Surrogate-model predictions

rhombohedral CuAlO2(01-12) covered by tetragonal ZrAl3(101) by ML-r²SCAN+rVV10 (remark: this method failed a lab check: work of separation) → separation work 1.3 J/m²
orthorhombic TlAgTe(001) covered by body-centered tetragonal In(101) by ML-r²SCAN+rVV10 (remark: this method failed a lab check: work of separation) → separation work 0.79 J/m²
Fm-3m TiN(100) on Pmn21 AgCd2GaS4(100) by ML-r²SCAN+rVV10 (remark: this method failed a lab check: work of separation) → separation work 0.88 J/m²
defect chalcopyrite ZnIn2Se4(001) covered by cubic ScAl3(100) by ML-r²SCAN+rVV10 (remark: this method failed a lab check: work of separation) → separation work 1.49 J/m²
P6/mmm YSi2(10-11) on R-3m Pt3Te4(0001) by ML-r²SCAN+rVV10 → separation work 0.7 J/m²
hexagonal NdGa2(10-12) covered by orthorhombic FeAl3Si2(001) by ML-r²SCAN+rVV10 → separation work 2.69 J/m²
C2/c LuNbO4(010) on P21/m Zn3Mo2O9(001) by ML-r²SCAN+rVV10 → separation work 1.28 J/m²
trigonal GeO2(10-10) covered by hexagonal Hf(0001) by ML-r²SCAN+rVV10 (remark: this method failed a lab check: work of separation) → separation work 4.52 J/m²